Calculated results with some random noise added

With approximate HSE06, we obtain for a hydrogen interstitial beside a hafnium vacancy in polar orthorhombic HfO2 (remark: the host may rearrange around v_Hf–H_i(+1); the host may rearrange around v_Hf–H_i(0)) a transition level above valence band (+1/0) of 1.87 eV.
With approximate HSE06, we obtain for the C_Si-C_i pair in 4H-SiC a E(0/-1) − E_VBM of 2.6 eV.